Surrogate-model predictions (not calculations)

When glassy P₀.₃₂Te₀.₆₈ is calculated with ML-r2SCAN+rVV10 (remark: a learned potential made the glass), the ΔE_f is 0.18 eV per atom.
We ran ML-r2SCAN+rVV10 on glassy Si₀.₉₁P₀.₀₇Ba₀.₀₂O₂.₀₂ (remark: a learned potential made the glass) and found that its ΔE_f is -2.93 eV per atom.